# Values estimated by a neural network for known or invented materials (not calculations)

With ML-r2SCAN, we obtain for PuZn3As3 (space group R-3) an effective hole mass of 0.48 m0. Calculations on Al3Cr6GaO24 (space group P3) with ML-r2SCAN yield an effective hole mass of 11.6 m0. With ML-r2SCAN, we obtain for Ba3F8Pb (space group I4/mmm) an effective hole mass of 5.2 m0. Calculations on BiBrMnSe2 (space group C2/m) with ML-r²SCAN+rVV10 yield an effective hole mass of 1.08 m0. Calculations on IrSiTe (space group P2_1/c) with ML-r2SCAN yield an effective hole mass of 0.40 m0. Calculations on C8H10N2OS (space group P-1) with ML-r²SCAN+rVV10 yield an effective hole mass of 7.3 m0. With ML-r²SCAN+rVV10, we obtain for Fr2InRbSb2 (space group Ibam) an effective hole mass of 1.09 m0. Calculations on F3SbSn (space group Cmc2_1) with ML-r²SCAN+rVV10 yield an effective hole mass of 0.93 m0.